{"formula": "Hg₃Pd₉O₁₀F₁₄", "sg": "I4/mmm", "xc": "ML-r2SCAN+U", "shear modulus [GPa]": 33.5}